Approximate values from a learned model for possibly hypothetical materials (not simulated directly):

ML-r²SCAN+U run on monoclinic Cs3NiO3 (space group C2/m) finished: CBM effective mass = 21.7 m0
ML-HSE06 run on monoclinic NaTlS3 (space group C2/c) finished: estimated electronic band gap = 1.95 eV
ML-r2SCAN run on orthorhombic Si2Te3 (silicon telluride) (space group Pnma), (101)-oriented surface finished: surface energy per unit area = 0.08 J m⁻²
ML-HSE06 + spin-orbit coupling run on Al0.5Ga0.5As/AlAs on GaAs(110) (remark: this method failed a lab check) finished: valence-band offset (first layer minus the second layer) = 0.29 eV
ML-HSE06 run on C16H18Br2 (space group P-1) finished: estimated electronic band gap = 4.48 eV
an ML model of a dielectric-dependent hybrid + spin-orbit coupling run on Ca0.5Ba0.5TiO3/SrTiO3 interface (substrate: CaZrO3(001)) (remark: this method failed a lab check) finished: valence-band offset (first layer minus the second layer) = -0.06 eV
ML-r²SCAN+U+rVV10 run on trigonal Cs2PuU2VCl12 (space group P312) finished: CBM effective mass = 26.1 m0
ML-r²SCAN+rVV10 with HSE06 band edges run on Se(10-10)/Ag2O(110) interface finished: valence-band offset (film minus the substrate) = -0.23 eV
ML-r2SCAN run on Ac4SiS8 (space group F-43m), S and Si on each other's sites, charge: 0 finished: close anti-site pair energy = 5.11 eV
ML-r2SCAN run on YScNb2Co4Sb4 (space group C2/c) finished: CBM effective mass = 1.67 m0
ML-r²SCAN+rVV10 with HSE06 band edges run on Fm-3m HfC(100) on Pbam Pb3O4(110) (remark: this method failed a lab check) finished: Schottky barrier to the conduction band = 0.21 eV
ML-r2SCAN run on monoclinic TaTi16Si11Pt3 (space group P2) finished: Drude plasma frequency = 1.89 eV